Output of a DFT surrogate for possibly hypothetical materials

Formula	Space group	Theory	Remark	Result
Y2Rh2In	C2/c	ML-DFT (r2SCAN)	-	plasma frequency 2.51 eV
Nb3Pt on AlN(10-10)	-	ML-r²SCAN with HSE06 band edges	this method failed a lab check	Schottky barrier to the conduction band 2.68 eV
SrPt2O4	I4_1/a	ML-DFT (PBEsol)	-	shear modulus 35.7 GPa
Cs2ScU3O12	R-3m	ML-r²SCAN+U	-	estimated electronic band gap 1.66 eV